None of the values below was calculated or measured; each is a machine-learned estimate of what the named method would yield. Some random noise has been added.

The value we adopt for the estimated r2SCAN+rVV10 work of separation after relaxation of a layer of Au(111) on a substrate of fluorite-type SrF2(111) with an amount of Cl equivalent to 2/3 ML sandwiched between them (remark: this method failed a lab check: a work of adhesion's change between two substrates) is 0.48 J/m².
The interfacial dopant segregation energy that estimated r2SCAN assigns to interstitial C at the interface between TiPt3 (relaxed from COD 1539263) and Si(110) (remark: an idealized interface) is about -1.8 eV.
Turning to the nearest-neighbour pair of an extra N atom between lattice sites and the P_As substitutional defect in BAs (remark: all defects neutral), the estimated HSE06 pairwise binding energy amounts to 0.97 eV.
The binding energy (drop in energy from two distant neutral defects to one neutral pair) obtained with estimated HSE06 for a single Na interstitial with Zn on the Ge sublattice as its nearest neighbour in SiGe, ordered as zinc blende (the real alloy is random) is 1.7 eV.
Note that the estimated HSE06 association energy (energy released on pairing, with all species neutral) for F on the Si sublattice and the Zr_i defect in adjacent positions in the silicon lattice is 3.09 eV.
Within estimated r2SCAN, the interface segregation energy (lowest-energy interface site minus semiconductor bulk site) for Zn substituting for Si at the boundary between Si(001) and a film of Re (remark: an idealized interface) comes to about -1.9 eV.
This section concerns the nearest-neighbour pair of one Ti atom in place of a host Si atom and one Ta atom in an interstitial position in silicon, whose neutral binding energy (referenced to the two isolated neutral defects, positive if pairing is favoured) in estimated HSE06 is 1.90 eV.
If you need the pairwise binding energy for the 1NN complex of Zn at a site normally held by B with an interstitial Na atom in bulk hexagonal BN (remark: all defects neutral), estimated HSE06 gives 5.1 eV.
Entry for Li at an interstitial site at the NiGe (MnP type)/SiGe(001) interface (remark: an idealized interface): estimated r2SCAN segregation energy (minimum dopant energy over interface sites minus its energy within the semiconductor) = -1.0 eV.
Property: binding energy; system: Br on the O sublattice paired with the F interstitial at nearest-neighbour distance in wurtzite ZnO (remark: all defects neutral); estimated HSE06 value: 1.8 eV.
Checked the estimated r2SCAN segregation energy per atom (most stable interface position minus a position inside the semiconductor) for the Ti_i defect at the interface that Si(001) forms with Cr (remark: an idealized interface) and got about -2.85 eV.
If estimated HSE06 is used for Se on the Si sublattice and Cd substituting for Si on neighbouring sites in SiGe, ordered as zinc blende (the real alloy is random), the resulting neutral-pair binding energy (positive when the pair is more stable than its separate neutral parts) is 1.6 eV.
The defect binding energy (pair and separate parts all uncharged, positive means bound) obtained with estimated HSE06 for In0.5Ga0.5As, with In and Ga in alternate (001) planes (the real alloy is mostly random) with the B_i defect sitting right next to the Sr_In substitutional defect is 1.1 eV.
For the nearest-neighbour configuration of the Sc interstitial and Ta at a site normally held by Zn in ZnTe (F-43m), the pair binding energy (neutral charge states, negative if unbound) at the estimated HSE06 level of theory is about 1.13 eV.
We report the estimated HSE06 pair binding energy (energy of the isolated neutral defects minus that of the neutral pair) for H at a site normally held by Ge as a nearest neighbour of a single C atom replacing Ge in germanium as 0.28 eV.
Method: estimated r2SCAN; property: interfacial segregation energy; structure: an interface between ScGa3 and Si(110) containing substitutional N (remark: an idealized interface); value: -2.67 eV.
Q: What is the estimated r2SCAN+rVV10 work of separation for C-ended WC(0001) (tungsten carbide structure) covered first with 1.0e15 atoms/cm² of Si and then with Sn(100) (remark: this method has passed no lab check, and failed one on pairs that react)? A: about 1.23 J/m².
